Learned estimates of DFT results for materials that may not exist (not first-principles results)

[ML-r²SCAN+rVV10] amorphous TiO₂-Al₂O₃ (molar ratio 78.8:21.2) (remark: a learned potential made the glass): density = 3.71 g/cm³
[ML-r²SCAN] CuGa₂O₁₀Se₃ (Pmna, No. 53), Cu_Ga + Ga_Cu antisite pair, charge: 0: energy to exchange two nearby atoms = 0.14 eV